Estimates from a network trained on simulations for known or invented materials (not calculations)

amorphous SiO2/HfO2 with a mixed-oxide dipole layer (75% Nd, 25% Li) was studied in ML-r²SCAN (remark: a learned potential made the glass; this method failed a lab check; the HfO2 is largely crystalline), where its ΔV_th equals -0.69 V. Within ML-r²SCAN, amorphous SiO2/HfO2 with an oxide layer of 50% Ba and 50% Tc (remark: a learned potential made the glass; this method failed a lab check; the HfO2 is largely crystalline) is found to have a ΔV_th of -0.88 V.